- Ca3Mn2Nb4O14 (C2/c): ML-r2SCAN+U (remark: without LO-TO splitting) highest optical phonon frequency at Γ 779 cm-1
- HfSiS4 (C2/m): ML-r2SCAN (remark: without LO-TO splitting) highest optical phonon frequency at Γ 545 cm-1
- Ca14H14CdN4S2 (P2_1/c): ML-r2SCAN+rVV10 (remark: without LO-TO splitting) highest optical phonon frequency at Γ 1310 cm-1
- Y3ZrAl12 (P-42_1m): ML-r2SCAN (remark: without LO-TO splitting) highest optical phonon frequency at Γ 354 cm-1
- Cs8Na4Bi3Sb9 (P-1): ML-r2SCAN+rVV10 (remark: without LO-TO splitting) highest optical phonon frequency at Γ 210 cm-1
- BiSc2AsO8 (Cmmm): ML-r2SCAN (remark: without LO-TO splitting) highest optical phonon frequency at Γ 757 cm-1
- BaZnSiO4 (barium zinc orthosilicate) (P6_3): ML-r2SCAN+U (remark: without LO-TO splitting) highest optical phonon frequency at Γ 989 cm-1
- Ga6MoO12 (R-3): ML-r2SCAN (remark: without LO-TO splitting) highest optical phonon frequency at Γ 843 cm-1
- K3La(BO3)2 (Pnnm): ML-r2SCAN (remark: without LO-TO splitting) highest optical phonon frequency at Γ 1323 cm-1
- Zr2TiInO (P4/mmm): ML-r2SCAN (remark: without LO-TO splitting) highest optical phonon frequency at Γ 456 cm-1
- AgCdInSiP2S2 (P-42_1m): ML-r2SCAN (remark: without LO-TO splitting) highest optical phonon frequency at Γ 485 cm-1
- GaNiO3 (P2_1/c): ML-r2SCAN+U (remark: without LO-TO splitting) highest optical phonon frequency at Γ 683 cm-1
- Sr3Zr2O7 (I4/mmm): ML-r2SCANh (remark: without LO-TO splitting) highest optical phonon frequency at Γ 726 cm-1
- Ag3PdLa3O8 (C2/m): ML-r2SCAN (remark: without LO-TO splitting) highest optical phonon frequency at Γ 588 cm-1
- Cs2Bi2Ga2O7 (P-3m1): ML-r2SCAN (remark: without LO-TO splitting) highest optical phonon frequency at Γ 828 cm-1
- Li8Al4Ta3NbO20 (P2_1/m): ML-r2SCAN (remark: without LO-TO splitting) highest optical phonon frequency at Γ 907 cm-1
- MnAs2F12 (P-1): ML-PBEsol+U (remark: without LO-TO splitting) highest optical phonon frequency at Γ 737 cm-1
- AuSbSe (Cm): ML-r2SCAN+rVV10 (remark: without LO-TO splitting) highest optical phonon frequency at Γ 185 cm-1
- SiNb3Te6 (P6_3/mcm): ML-r2SCAN (remark: without LO-TO splitting) highest optical phonon frequency at Γ 296 cm-1
- Ra4CuP (P4/mcc): ML-r2SCAN (remark: without LO-TO splitting) highest optical phonon frequency at Γ 167 cm-1
- MgSeO4 (magnesium selenate) (Cmcm): ML-r2SCAN+U (remark: without LO-TO splitting) highest optical phonon frequency at Γ 957 cm-1
- SrZr4Ge8 (C2/m): ML-r2SCAN (remark: without LO-TO splitting) highest optical phonon frequency at Γ 253 cm-1
- HoZrNbO6 (P2_1/c): ML-PBE0 (remark: without LO-TO splitting) highest optical phonon frequency at Γ 822 cm-1
- NaGaTeS (Cc): ML-r2SCAN+rVV10 (remark: without LO-TO splitting) highest optical phonon frequency at Γ 353 cm-1
- CuBC4N4 (copper(I) tetracyanoborate) (P-43m): ML-r2SCAN (remark: without LO-TO splitting) highest optical phonon frequency at Γ 2392 cm-1
- KRb3Fe2O6 (P-1): ML-r2SCAN+U (remark: without LO-TO splitting) highest optical phonon frequency at Γ 748 cm-1
- La3CuSnSe7 (P63): ML-r2SCAN (remark: without LO-TO splitting) highest optical phonon frequency at Γ 262 cm-1
- Na2Pt3Se4 (Fmmm): ML-r2SCAN+rVV10 (remark: without LO-TO splitting) highest optical phonon frequency at Γ 248 cm-1
- Zr3TiBa4O12 (R3m): ML-HSE06 (remark: without LO-TO splitting) highest optical phonon frequency at Γ 807 cm-1
- TiMn2Nb2GeO12 (P-31m): ML-r2SCAN+U+rVV10 (remark: without LO-TO splitting) highest optical phonon frequency at Γ 785 cm-1
- SbS (P-6m2): ML-r2SCAN (remark: without LO-TO splitting) highest optical phonon frequency at Γ 274 cm-1
- TiV10Si10 (P1): ML-r2SCAN (remark: without LO-TO splitting) highest optical phonon frequency at Γ 488 cm-1